Estimated by a model fitted to DFT

At the ML-HSE06 level, Re occupying one B site paired with interstitial Co at nearest-neighbour distance in bulk hexagonal BN shows a binding energy evaluated at the conduction band's bottom of 2.66 eV.

According to ML-HSE06, Pt in interstitial configuration in the +2 charge state in ZnO (P63mc) (wurtzite) has a kinetic barrier to long-range diffusion of 1.43 eV.

At the ML-predicted HSE06 level, B at an Al site next to a Cr_i interstitial in wurtzite AlN (P63mc) (remark: shallow levels aren't counted) shows a +2/+1 charge-state transition energy above the VBM of 2.2 eV.

According to estimated r2SCAN, Re on In moving with a neighbouring V_In in charge state +1 in In2O3 (bixbyite) has a long-range migration barrier of 3.33 eV.

According to ML-HSE06, the C_Ga-Li_i complex in hexagonal GaN has a binding energy (positive if they attract) (between neutral defects) of 0.95 eV.

According to ML-estimated HSE06, one B atom in place of a host Si atom directly beside the As-on-Si substitution in silicon has a binding energy for As_Si(+1) + B_Si(-1) → As_Si–B_Si(0) of 0.37 eV.

According to estimated HSE06, interstitial Co atoms in the +1 charge state in zinc-blende CdTe has a migration barrier of 0.49 eV.

At the surrogate HSE06 level, B on Zn's site next to Li on Zn's site in zinc-blende ZnSe (F-43m) shows a binding energy for B_Zn(+1) + Li_Zn(-1) → B_Zn–Li_Zn(0) of 0.52 eV.

According to ML-r2SCAN, the Pd interstitial carrying total charge 0 in fluorite CaF2 has a migration energy of 0.78 eV.

According to surrogate HSE06, a single N interstitial with one H atom in an interstitial position as its nearest neighbour in monoclinic Ga2O3 has a complex binding energy, H_i(+1) + N_i(+2) → H_i–N_i(+3) of -0.53 eV.

At the surrogate HSE06 level, As at an Al site paired with a F_i interstitial in α-Al2O3 (remark: shallow levels aren't counted) shows a +2/+1 level below the conduction band minimum of 7.37 eV.

According to surrogate HSE06, the Zr-on-Si substitution as a nearest neighbour of Al on the Si sublattice in β-Si3N4 (remark: shallow levels aren't counted) has a thermodynamic 0/-1 level above the valence band of 0.69 eV.

At the estimated HSE06 level, the Be_Hf substitutional defect in the first coordination shell of a single Y atom replacing Hf in polar orthorhombic HfO2 shows an energy gain upon Be_Hf(0) + Y_Hf(-1) → Be_Hf–Y_Hf(-1) of 0.99 eV.

At the surrogate HSE06 level, the nearest-neighbour pair of a single N atom replacing O and O occupying one Zr site in monoclinic ZrO2 (remark: shallow levels aren't counted) shows a location of ε(+2/+1) above the valence band edge of 2.14 eV.

According to ML-HSE06, the Cu_i defect adjacent to Cu substituting for Si in zircon-type HfSiO4 has an energy lowering upon pairing, Cu_Si(0) + Cu_i(+2) → Cu_Si–Cu_i(+2) of 1.23 eV.

According to ML-predicted HSE06, F occupying one O site paired with Be on the Sn sublattice at nearest-neighbour distance in romarchite (SnO) has a charge-conserving binding energy for Be_Sn(0) + F_O(+1) → Be_Sn–F_O(+1) of 0.3 eV.

According to ML-estimated HSE06, C on In's site next to Ta on In's site in ZB InP has a pair binding energy (C_In(+1) + Ta_In(+2) → C_In–Ta_In(+3)) of -0.23 eV.

At the surrogate HSE06 level, F on O's site next to Y on Si's site in alpha-quartz SiO2 (P3221) shows an energy lowering upon pairing, F_O(-1) + Y_Si(-1) → F_O–Y_Si(-2) of 0.12 eV.

At the estimated HSE06 level, a complex of one Fe atom in place of a host Mg atom and the N_O substitutional defect at nearest-neighbour separation in rock-salt MgO shows a binding energy evaluated at the valence band's top of -1.11 eV.

According to ML-estimated r2SCAN, the C_Ru–V_Ru complex in hcp Ru has a migration energy of 1.65 eV.

According to ML-r2SCAN, vacancy-assisted Ta on Al sites (with V_Al), q = -4 in zinc-blende AlAs has a migration barrier of 2.14 eV.

At the ML-predicted HSE06 level, a B atom occupying a Be site paired with an extra, interstitial Fe atom in wurtzite BeO shows a Fermi-level-dependent binding energy at the conduction band's bottom of 0.41 eV.

At the surrogate HSE06 level, the first-neighbour pair formed by a vacant Sr site and one Zn atom in place of a host Ti atom in tetragonal SrTiO3 shows a complex binding energy for total charge 0 of 0.75 eV.

At the surrogate HSE06 level, a vacancy of O next to interstitial K in HfZrO4 (Pc) (an ordered alloy) shows a binding energy at E_F = the conduction band's bottom of 0.97 eV.

According to ML-estimated HSE06, Te on O's site next to a vacancy of Ce in fluorite CeO2 has a binding energy (positive if they attract) (Te_O(+4) + v_Ce(0) → Te_O–v_Ce(+4)) of 6.53 eV.

At the ML-HSE06 level, the Te_Si-Be_i pair in 4H-SiC (P63mc) shows a complex binding energy for total charge +4 of -1.94 eV.

According to ML-predicted r2SCAN, the -1 state of the I interstitial in GeO2 (P3121) (α-quartz) has an energy barrier for diffusion (excluding formation) of 0.39 eV.

According to estimated HSE06, the Mg_Al-P_Al complex in rhombohedral LaAlO3 (remark: shallow levels aren't counted) has a location of ε(+2/+1) above the valence band edge of 0.11 eV.

According to ML-HSE06, the first-neighbour pair formed by Mn at an interstitial site and one Si atom in place of a host La atom in A-type La2O3 has a binding energy (positive if they attract) (Si_La(+1) + Mn_i(+2) → Si_La–Mn_i(+3)) of 0.79 eV.

At the ML-HSE06 level, the Cl_O-Ti_Si complex in orthorhombic Si2N2O shows a complex binding energy for total charge 0 of 1.66 eV.

At the surrogate HSE06 level, the 1NN complex of Zn substituting for W with substitutional Zn on the W site in 2H-WS2 (P63/mmc) shows a reaction energy gain for Zn_W(-1) + Zn_W(0) → Zn_W–Zn_W(-1) of 0.96 eV.

According to ML-HSE06, the Ca_In-V_Ga complex in crystalline InGaZnO4, with Ga and Zn ordered in rows has a binding energy associated with Ca_In(-1) + v_Ga(-3) → Ca_In–v_Ga(-4) of -0.96 eV.